Surrogate-model predictions

| Compound | Theory | Remark | Result |
|---|---|---|---|
| Fdd2 Y3Ge5(011) on top of Imm2 Cu2GeTe3(010) | ML-r2SCAN+rVV10 | - | interface separation energy 1 J/m² |
| Fm-3m DyH2(111) on top of I4/mmm TiH2(101) | ML-r2SCAN+rVV10 | - | interface separation energy 1.66 J/m² |
| I4/mcm CuAl2(101) on Fm-3m NaCl(100) | ML-r2SCAN+rVV10 | this method failed a lab check: work of separation | interface separation energy 0.27 J/m² |
| P6/mmm YCo5(10-10) on top of Fddd TiGe2(111) | ML-r2SCAN+rVV10 | - | interface separation energy 3.29 J/m² |
| P21/c MoO2(100) on top of Pm-3m ErMg(110) | ML-r2SCAN+rVV10 | - | interface separation energy 3.41 J/m² |
| Pnnm PtGe2(101) on Fm-3m NiSi2(111) | ML-r2SCAN+rVV10 | - | interface separation energy 2.1 J/m² |
| Pnma Ir2Si(100) on top of Fm-3m Rb2Te(110) | ML-r2SCAN+rVV10 | this method failed a lab check: work of separation | interface separation energy 0.99 J/m² |
| Fm-3m VH2(110) on Fm-3m Ag(110) | ML-r2SCAN+rVV10 | - | interface separation energy 2.28 J/m² |
| R-3c LaCuO3(10-14) on top of C2/m BaBiO3(111) | ML-r2SCAN+rVV10 | this method failed a lab check: work of separation | interface separation energy 1.16 J/m² |
| Pm-3n Mo3Si(110) on top of Pm-3m BaZrO3(110) | ML-r2SCAN+rVV10 | this method failed a lab check: work of separation | interface separation energy 1.94 J/m² |
| F-43m ZnSe(110) on top of P4/nmm BaZrN2(001) | ML-r2SCAN+rVV10 | - | interface separation energy 0.56 J/m² |
| RuO2(100) (rutile type) with a Pb(001) overlayer | ML-r2SCAN+rVV10 | this method has passed no lab check, and failed one on pairs that react | work of interfacial separation per unit area 1.18 J/m² |
| P4/nmm PrSF(001) on top of Fm-3m K2O(111) | ML-r2SCAN+rVV10 | - | interface separation energy 0.38 J/m² |
| Fm-3m Rh(111) on Cmcm SrSn(010) | ML-r2SCAN+rVV10 | - | interface separation energy 2.18 J/m² |
| P63/mmc Mg(10-11) on top of I-42d AgGaTe2(110) | ML-r2SCAN+rVV10 | this method failed a lab check: work of separation | interface separation energy 0.96 J/m² |
| Pm-3m ScPt3(100) on top of Fm-3m PaAs(100) | ML-r2SCAN+rVV10 | - | interface separation energy 3.86 J/m² |